Estimates from a network trained on simulations for real and hypothetical materials

MoCa2O4 in Pbca, No. 61 was studied in ML-r2SCAN+U, where its effective mass of holes equals 6 m₀.
Within ML-DFT-HSE06, S on Ga's site in Ga2V2S5 in P-3m1 (remark: further charges may be stable) is found to have a (-/0) charge transition level above the VBM of 0.4 eV.
Within ML-r2SCAN+rVV10, AlLi5Se4 in C2/m, No. 12 is found to have a shear modulus of 17 GPa.
Within ML-r2SCAN+rVV10, the monolayer WSSe (S side down)/Ti2CCl2 interface is found to have a work per unit area to rigidly separate the interface of 0.3 J/m2.
the monoclinic silver orthovanadate (001) surface was studied in ML-DFT-r2SCAN, where its surface formation energy equals 0.5 J/m2.
Within ML-HSE06 + SOC, the Hg0.5625Zn0.3125Mg0.125Se/Hg0.1875Cd0.6875Mg0.125S0.875Se0.125 heterojunction, strained to InP (001) (remark: this method failed a lab check) is found to have a hole barrier from Hg0.5625Zn0.3125Mg0.125Se into Hg0.1875Cd0.6875Mg0.125S0.875Se0.125 of 0.6 eV.
Within ML-r2SCAN+rVV10, B13H14Br2 in P-1, No. 2 is found to have an electron effective mass m* of 4 m₀.
the HfCrCuS4 (121) surface in Imma, No. 74 was studied in ML-DFT-r2SCAN, where its surface formation energy equals 0.7 J/m2.
the PdAs2(100)/RbCaF3(100) interface was studied in ML-r2SCAN+rVV10 with HSE06 band edges (remark: this method failed a lab check), where its electron Schottky barrier equals 4.8 eV.
Within ML-DD-RSH-CAM, the point defect Al_{Cd} in SnCdCu2Te3S in Cm, No. 8 (remark: further charges may be stable) is found to have a (0/+) charge transition level above the VBM of 0.8 eV.
Within ML-RPBE, the CoTa (111) surface in Cmcm, No. 63 is found to have an energy of nitrogen adsorption with the revised Perdew–Burke–Ernzerhof (RPBE) functional of -1.5 eV.
Within ML-r2SCAN+rVV10, Al2Sc2K2Se9 in P1, No. 1 is found to have a formation energy per atom of -1.3 eV atom⁻¹.
Within an ML model of a dielectric-dependent hybrid + SOC, the Ba0.5Sr0.5Hf0.5Sn0.5O3/PbZrxHf1−xO3 (x = 0.5) heterojunction, strained to BaHf0.75Ge0.25O3 (001) (remark: this method failed a lab check) is found to have an electron barrier from Ba0.5Sr0.5Hf0.5Sn0.5O3 into PbZr0.5Hf0.5O3 of -1.9 eV.
YTlTe4 in Pbcm, No. 57 was studied in ML-DFT-r2SCAN, where its ε∞ (r2SCAN) equals 13.
Within ML-DFT-PBEsol, the (321) surface of Ta4ReC4 in I4/m is found to have a WF of 3.9 eV.
The point defect Vac_{Er} in MoEr2O5 in P42/m, No. 84 was studied in ML-r2SCAN with HSE06 band edges (remark: further charges may be stable; 4f levels left out), where its (-/0) charge transition level above the VBM equals 0.9 eV.
amorphous Si63Zn21Ge16 oxide was studied in ML-r2SCAN+rVV10 (remark: a learned potential made the glass), where its formation energy per atom (E_form) equals -2.5 eV atom⁻¹.
Mn3Hf2SrS8 in Cm, No. 8 was studied in ML-DFT-r2SCAN, where its estimated band gap equals 1.0 eV.
Within ML-r2SCAN+U+rVV10, CoTl4Pu2K3Cl15 in P21/c, No. 14 (at a temperature of 300 K) is found to have a lattice thermal conductivity without isotope scattering of 0.4 W/(m·K).
Within an ML model of the study of adsorption in HSE06 (starting from r2SCAN's structures), the (0001) surface of SrTiC in P63/mmc is found to have a H adsorption energy (HSE06) of -0.9 eV.
the Zr23S32 (001) surface in P1, No. 1 was studied in ML-RPBE, where its energy of hydrogen adsorption with the revised Perdew–Burke–Ernzerhof (RPBE) functional equals 0.1 eV.
a-Sn21.5Al6.5Ga5.1Zn3.3O63.6 was studied in ML-r2SCAN with HSE06's shift (remark: a learned potential made the glass; this method failed a lab check), where its estimated Eg (Tauc) equals 2.6 eV.
Within ML-DFT-HSE06, the point defect S_{N} in SrS2Zr2N2 in C2/c, No. 15 (remark: further charges may be stable) is found to have a (0/+) charge transition level above the VBM of 2.4 eV.
Li5Zr2Ge12 in I4mm, No. 107 was studied in ML-DFT-r2SCAN, where its plasma energy ħω_p equals 3.7 eV.